These calculated values have been blurred a little, so none is exact.

For the Co Σ11(113) grain boundary with B at interstitial site 1, the approximate r2SCAN (VASP, cutoff ev: 450, mesh ang: 32) E_seg per defect is about -1.5 eV.
The E_seg per defect obtained with approximate r2SCAN (VASP, on a learned potential's structure, coarse mesh) for a Σ27(115) Ir GB with P_i in cavity 1 is -3.07 eV.
For a Σ9(114) grain boundary in Cu with C in hole 1, the E_seg per defect at the approximate LDA (VASP, on a learned potential's structure) level of theory is 0.0 eV.
If approximate LDA (VASP, on a learned potential's structure, mesh ang: 40) is used for a (11-22) grain boundary in Ru with S in hole 1 and its tight atom taken out, the resulting E_seg per defect is -1.61 eV.
For the Ru (101̄5) GB with C_i (site 1) + C_i (site 3) + O_Ru (tight site), we find the approximate r2SCAN (Ansatz, on a learned potential's structure, coarse mesh) E_seg per defect to be about -1.67 eV.
In the approximate r2SCAN meta-GGA description of the Ru (101̄5) GB with C_i (site 1) + C_i (site 2) + O_Ru (tight site), the E_seg per defect is about -1.21 eV.
Property: E_seg per defect; system: a Σ11(113) grain boundary in Ir with H in hole 1 and H in hole 2 and P for its tight atom; approximate r2SCAN (VASP, on a learned potential's structure, coarse mesh) value: about -0.3 eV.
At the approximate r2SCAN (VASP, on a learned potential's structure, cutoff ev: 450, mesh ang: 32, semicore: True) level, the E_seg per defect for Mo Σ3(111) GB + S (interstitial, site 1) is about -2.03 eV.
